CaSnO$_2$ (space group No. 12) by ML-r²SCAN → average electron effective mass 0.5 m₀
RbSbF$_6$ (space group No. 8) by ML-r²SCAN → average electron effective mass 0.9 m₀
Y$_2$Zr$_2$O$_5$Se$_2$ (space group No. 139) by ML-r²SCAN → average electron effective mass 0.8 m₀
LTT Nd$_2$NiO$_4$ by ML-r2SCAN+U → average electron effective mass 0.8 m₀